{"formula": "Ca4In2Te2Se5", "sg": "P4/mbm", "xc": "ML-r2SCAN+rVV10", "phonon free energy Fph(1000 K) [meV/atom]": -467}